Formula, Symmetry, Case, Theory, Remark, Result
Ir3Ti on amorphous HfO2, -, -, ML-r2SCAN, a learned potential made the glass, unrelaxed W_sep 2.60 J/m²
Ca2 O4 Zr1, Pbam, -, ML-r2SCAN, -, orientation-averaged linear expansion coefficient α(300 K) 10.3 ppm/°C
Ag1 F1 O6 Se3, R3̄, "(213̄4)-oriented surface, from the bulk band edges", ML-HSE06, -, VBM depth below vacuum 7.04 eV
Br11 K2 Rb1 Sr1 Te1 Tl2, Cmc2₁, -, ML-r²SCAN+rVV10, -, m_h* 2.56 mₑ
MgCrInO4, Pnma, -, ML-r²SCAN+U, -, m_h* 5.1 mₑ
monolayer GaS on a Pd (110) electrode, -, -, ML-r²SCAN+rVV10 with HSE06 band edges, this method failed a lab check, n-type Schottky barrier height 1.11 eV
amorphous SiO₂/HfO₂ stack with a layer of molybdenum oxide, -, -, ML-r2SCAN, a learned potential made the glass; this method failed a lab check; the HfO2 is largely crystalline, threshold voltage shift ΔV_th -0.245 V
B4 Fe4 Sc1, P2₁/m, -, ML-r2SCAN, -, room-temperature resistivity 84 micro-ohm cm
Mg6IrRh5, Immm, -, ML-r2SCAN, -, ΔE_f -0.46 eV per atom
Ge1 Hf3 O8, P4̄3m, (100)-oriented surface, ML-r2SCAN, -, surface energy 1.62 J/m²
I4/mcm CuAl₂ (101) on a R3̄m Sr₃P₂O₈ (0001) substrate, -, -, ML-r²SCAN+rVV10, this method failed a lab check, work of separation per unit area 0.54 J/m²
Ag1 Lu1 Sr1 Te3, P2₁/m, -, ML-r²SCAN+rVV10, -, electron effective mass 0.40 mₑ
O3 Re1 Sr1, Pnnm, (100)-oriented surface, ML-r2SCAN, -, surface energy 1.42 J/m²
amorphous Hf₂₂.₅Si₁₂.₇O₅₃.₈N₁₁, -, -, ML-r²SCAN with HSE06's shift, a learned potential made the glass; this method failed a lab check, estimated E_g (Tauc) 4.48 eV
monolayer PtS2 on WSi2(110), -, -, ML-r²SCAN+rVV10, -, unrelaxed work of adhesion 1.43 J/m²
Bi in Cu at 500 K, -, -, ML-r2SCAN, -, grain boundary segregation free energy -1.04 eV